Estimates, from a fitted model

compound | ML-estimated E_g [electron volts]
Er2O2Se0.3S0.7 3.89
Nd0.24Cd0.76CoO3 (neodymium cadmium cobalt oxide) 0.94
Eu(NdSe2)2 1.47
SbSe3Tl 1.07
Ag2Al2Se3Te 2.42
In2Sb4Pb4S13 1.47
Tl4Cd0.6Mn0.4I6 (thallium cadmium manganese iodide) 2.57
Cu2Sn0.99Ge0.01PbSe4 1.00
Ba2.91Sn0.09SiI2 0.77
BaMgZn0.9Os0.1WO6 2.73
PbSe0.91S0.09 0.23
K2Nd4Nb2H2O13 4.19
CaGeS4Cu2 (P3121) 2.48
TiOs3O8 0.53
Na1.2Li1.8BN2 3.73
Cu1.92O0.99N0.0765C0.0135 2.48
CeKTe4 0.95
Cs6Cd3Si10Se25S 2.80
Ba2SiTe2Se2 2.13
SnMn(CO3)2 3.71
Bi2PbS0.1Te3.9 0.21
Zn0.64Mn0.36Ga2Se4 (zinc manganese gallium selenide) 2.41
KRb6YZnSe6 2.82
MoS1.96Se0.04 1.85